Machine-learning estimates (not calculations).

Q: What does ML-RPBE give for the (001) surface of Cd12Ag6B2Pd11Au6 in I4/mmm?
A: The E_ad of O using RPBE is 2.1 eV.

Q: What does ML-DD-RSH-CAM give for F on S's site in PdS in P42/m (remark: further charges may be stable)?
A: The (+1/0) CTL above the VBM is 0.7 eV.